Estimates, from a fitted model

Columns: ML-estimated fundamental gap [eV]; ML-estimated tensile modulus [GPa]; ML-estimated Vickers hardness [GPa]; ML-estimated enthalpy of formation [eV atom⁻¹]; ML-estimated atomic volume Ω [Å³ per atom]
Tm1.97Y0.03S3 | 2.75 88 3.4 -2.3 23
CuGa0.21In0.79Se2 | 1.11 62 2.4 -0.53 24
LiSb3(BiO3)4 | 2.99 78 4.1 -1.5 15.1
RbGa0.07Cr0.93O2 | 2.59 132 6.6 -2.1 14.2
AlAsS4 | 2.74 28.5 1.8 -0.58 24
Cs2Zn3S4O12 | 5.55 35.2 2.7 -1.7 17.4
Sr2BeS3 | 3.85 81 3.1 -2.0 23
BiAsSSe2 | 0.78 47.3 0.9 -0.23 25
Tl2AgBi0.4Sb0.6H6 | 1.68 26.6 1.1 0.16 15.9
BaZrS0.28Se2.72 [Pnma, no. 62] | 1.27 71 2.3 -1.9 27
PdPb2O4 | 0.92 72 3.6 -1.0 15.1
Cs2SnICl5 | 3.15 13.9 0.77 -1.6 33
K2Be3Se4 | 3.56 46.7 2.0 -1.1 22
Ir(CoO2)2 | 1.13 152 9 -1.2 10.5
Eu2Si2Te7 | 0.93 33.3 1.7 -0.8 32
Tl4CdTe3 | 0.55 31.6 0.9 -0.32 31
GdRhO3 | 1.74 200 12 -2.5 11.6
V3SiO6 | 1.11 217 14 -2.7 10.0
K2Zr0.6Ti5.4O13 | 3.29 155 7.2 -3.2 12.9
HfTeS | 0.69 54 1.7 -1.4 26
CsGdZnO3 [Cmcm] | 4.68 86 4.5 -2.6 17.4
SrNi2(PSe4)2 | 1.25 46.2 2.5 -0.57 23
Ba1.84Sr0.16ScNbS6 [Fm-3m] | 1.28 89 3.3 -2.0 24
Gd2N0.99O0.01Br3 | 3.48 46.7 2.2 -2.1 26
NaLa0.05Ce0.95Ga4Se8 | 2.16 49.1 3.2 -1.1 25
Cs4NiSe3.8Si0.2HO0.5 | 1.54 18.8 1.3 -1.1 33
Ni(GdO2)2 | 3.54 177 6.9 -3.0 12.4
Zn0.5Cu0.5O | 1.86 119 5.2 -1.3 10.8
Cu3NbTe3.8Se0.2 | 1.37 56 3.0 -0.36 26
SbCl3O | 3.10 20.4 1.2 -1.0 25
CaSi4N6 | 4.74 272 19 -1.3 11.1
Bi2Ag2Au2S3F8 | 2.05 32.0 1.4 -1.3 18.0